Q: What does ML-HSE give for monoclinic BaGd2CO6 [C2/c]?
A: The estimated band-gap energy is 5.5 eV.

Task: estimate the ML-HSE result for monoclinic Mg7Ni4Na3O16 [P2/m].
Answer: estimated band-gap energy 1.9 eV